Estimates for ideal, clean interfaces

1. Cmcm YGe3 (021) covered by Fm-3m PrH2 (110): surrogate r2SCAN+rVV10 work of separation 1.58 J/m²
2. P63/mmc Be(0001) on Fm-3m Cu(110): surrogate r2SCAN+rVV10 work of separation 3.24 J/m²
3. Cmce Ga (001) covered by Pm-3m ScRh3 (110): surrogate r2SCAN+rVV10 work of separation 4.15 J/m²
4. R-3m TlSbTe2 (11-20) covered by P6_222 TaGe2 (10-11): surrogate r2SCAN+rVV10 (remark: this method failed a lab check: work of separation) work of separation 1.05 J/m²
5. P2_12_12_1 ZnO2H2 (101) covered by Pbca HfO2 (001): surrogate r2SCAN+rVV10 work of separation 1.25 J/m²
6. Pm-3m SrMg (100) covered by Cmcm VB (010): surrogate r2SCAN+rVV10 work of separation 2.67 J/m²
7. N-terminated Ti3AlN (001) (antiperovskite type) covered by Rh (001): surrogate r2SCAN+rVV10 (remark: this method has passed no lab check, and failed one on pairs that react) work of separation 4.73 J/m²
8. Pna2_1 LiB3O5 (100) covered by Pm-3m NdCd (110): surrogate r2SCAN+rVV10 (remark: this method failed a lab check: work of separation) work of separation 1.03 J/m²
9. I-42m Cu2CdSnTe4 (101) covered by P6_3/mmc Co (10-11): surrogate r2SCAN+rVV10 (remark: this method failed a lab check: work of separation) work of separation 2.08 J/m²
10. I4/mmm Ba2PbO4 (110) covered by Im-3m Fe (100): surrogate r2SCAN+rVV10 (remark: this method failed a lab check: work of separation) work of separation 2.26 J/m²
11. Im-3m Mo (111) covered by Fd-3m ZrMo2 (111): surrogate r2SCAN+rVV10 work of separation 5.06 J/m²
12. Fm-3m Ag(110) on P4/mbm Hf3Si2(110): surrogate r2SCAN+rVV10 work of separation 2.99 J/m²